Machine-learning estimates, not calculations

Ga2O3, mobile interstitial Cr, q = +1, β-phase by ML-estimated r2SCAN -> kinetic barrier to long-range diffusion 0.33 eV
4H-SiC, Pt on Si's site next to S on C's site by estimated HSE06 (remark: shallow levels aren't counted) -> transition level for +1/0 relative to the VBM 1.43 eV
hafnon, HfSiO4, Al_Si substitutional defect directly beside the C_i defect by ML-HSE06 -> reaction energy gain for Al_Si(-1) + C_i(-1) → Al_Si–C_i(-2) -0.18 eV
monoclinic HfO2 in P21/c, silicon replacing a hafnium atom paired with interstitial cobalt by surrogate HSE06 -> binding energy (positive if they attract) (Fermi level at the conduction band's bottom) 0.85 eV
GeO2 in P42/mnm, interstitial B atom with charge -1, rutile by estimated HSE06 -> rate-limiting migration barrier 1.71 eV
TaC, Na on the Ta site paired with a Ta vacancy, rock-salt by surrogate r2SCAN -> rate-limiting migration barrier 4.42 eV
SnO in P4/nmm, migration of interstitial Ge, tetragonal, charge 0 by ML-predicted r2SCAN -> hopping barrier for long-range diffusion 0.83 eV
β-Si3N4 in P63/m, complex of an extra Mn atom between lattice sites and the V_Si defect at nearest-neighbour separation by ML-HSE06 (remark: shallow levels aren't counted) -> -3/-4 level relative to the VBM 5.71 eV
zinc-blende GaP in F-43m, complex of Mn in an interstitial position and vanadium in an interstitial position by ML-predicted DFT-HSE06 -> complex binding energy (Mn(i)^{+1} + vanadium(i)^{+1} → (Mn(i)-vanadium(i))^{+2}, positive = bound) 0.46 eV
c-BN, Sn_B-H_i pair by ML-HSE06 -> reaction energy gain for Sn_B(+1) + H_i(-1) → Sn_B–H_i(0) 2.04 eV
La2O3, Cl_O + V_O complex in the +3 charge state, hexagonal by ML-r2SCAN -> migration barrier 0.85 eV
monoclinic ZrO2, nearest-neighbour configuration of a single Si atom replacing Zr and one Ge atom in place of a host Zr atom by ML-HSE06 -> reaction energy gain for Ge_Zr(0) + Si_Zr(+1) → Ge_Zr–Si_Zr(+1) 0.66 eV